Neural-network predictions for real and hypothetical materials (not calculations).

orthorhombic La3Fe13 (space group Amm2) | ML-r²SCAN | maximum local magnetic moment: 2.90 Bohr magnetons